Machine-learning estimates, not calculations

The first-neighbour pair formed by substitutional I on the Te site and Si at a site normally held by Te in cubic CdTe was studied in estimated HSE06, where its complex binding energy for total charge -1 equals 0.63 eV.

Within ML-estimated HSE06, a Br atom occupying an O site paired with a La_Hf substitution in HfZrO4 [Pc] (an ordered alloy) is found to have a binding energy (positive if they attract) (Br_O(+1) + La_Hf(-1) → Br_O–La_Hf(0)) of 0.45 eV.

The first-neighbour pair formed by one Fe atom in place of a host Sc atom and Si substituting for O in C-type Sc2O3 was studied in ML-HSE06, where its binding energy (positive if they attract) (Fe_Sc(0) + Si_O(+5) → Fe_Sc–Si_O(+5)) equals 2.71 eV.

Within estimated HSE06, a complex of B replacing a La atom and substitutional Zr on the La sublattice in hexagonal La2O3 is found to have an energy released by the reaction B_La(-2) + Zr_La(0) → B_La–Zr_La(-2) of 0.65 eV.

Be on Al's site next to Na on Al's site in zinc-blende AlAs was studied in ML-estimated HSE06, where its complex binding energy for total charge -2 equals -0.05 eV.

A complex of zinc at a silicon site and an extra, interstitial chlorine atom in silicon was studied in ML-estimated HSE06, where its equilibrium binding energy at mid-gap equals 1.45 eV.

Within estimated HSE06, interstitial H next to interstitial Mn in bixbyite In2O3 is found to have a neutral binding energy of 0.26 eV.

A complex of Al substituting for Hf and B on the Si sublattice at nearest-neighbour separation in HfSiO4 [I41/amd] was studied in ML-estimated HSE06, where its binding energy when E_F lies at mid-gap equals -0.34 eV.

Within surrogate HSE06, the V_Si-Cl_i complex in 4H-SiC is found to have an energy gain upon v_Si(-2) + Cl_i(+1) → v_Si–Cl_i(-1) of 4.48 eV.

Within ML-estimated HSE06, the Mo_Ge-N_O pair in rutile GeO2 is found to have a neutral binding energy of 1.76 eV.

B on Ti's site next to interstitial Cu in anatase TiO2 was studied in estimated HSE06, where its energy released by the reaction B_Ti(0) + Cu_i(+2) → B_Ti–Cu_i(+2) equals 1.11 eV.

A complex of aluminum in place of one silicon atom and lutetium at a silicon site in orthorhombic Si2N2O was studied in surrogate HSE06, where its fixed-charge binding energy for Al_Si(0) + Lu_Si(0) → Al_Si–Lu_Si(0) equals 0.68 eV.

Within surrogate HSE06, the nearest-neighbour pair of one In atom in place of a host Zn atom and B at a site normally held by Zn in cubic ZnSe is found to have a fixed-charge binding energy for B_Zn(-1) + In_Zn(+1) → B_Zn–In_Zn(0) of 0.57 eV.

Within surrogate HSE06, the Be_Hf-Li_Hf pair in monoclinic HfO2 is found to have a neutral-state association energy of 1.58 eV.

A complex of selenium at an arsenic site and an extra, interstitial nitrogen atom in zinc-blende GaAs [F-43m] was studied in ML-HSE06, where its binding energy (positive if they attract) (between neutral defects) equals 1.33 eV.

A complex of substitutional germanium on the gallium sublattice and germanium substituting for gallium in InGaZnO4 [P2/m] (an ordered alloy) was studied in surrogate HSE06, where its binding energy (attraction positive) for Ge_Ga(+1) + Ge_Ga(+1) → Ge_Ga–Ge_Ga(+2) equals -0.38 eV.